Surrogate-model predictions

hexagonal NbB2(0001)/cubic GaAs(111)A interface | ML-r2SCAN+rVV10 (remark: this method failed a lab check: work of separation) | work of separation: 3.07 J m-2
cubic MgPd(111)/orthorhombic SnS(100) interface | ML-r2SCAN+rVV10 (remark: this method failed a lab check: work of separation) | work of separation: 1.42 J m-2
rock-salt KF(100)/orthorhombic Ca3VN3(100) interface | ML-r2SCAN+rVV10 | work of separation: 0.64 J m-2
rhombohedral ScBO3(10-14)/trigonal SiO2(10-10) interface | ML-r2SCAN+rVV10 | work of separation: 2.71 J m-2
C40 NbGe2(0001)/γ′-Cu3Al(100) interface | ML-r2SCAN+rVV10 | work of separation: 2.97 J m-2
Im-3m Nb(111) on I-42m V3S(110) | ML-r2SCAN+rVV10 | work of separation: 3.83 J m-2
tetragonal MoSi2(101)/orthorhombic RbO(011) interface | ML-r2SCAN+rVV10 (remark: this method failed a lab check: work of separation) | work of separation: 0.63 J m-2
orthorhombic Cu2GeTe3(010)/α-Al(111) interface | ML-r2SCAN+rVV10 | work of separation: 0.89 J m-2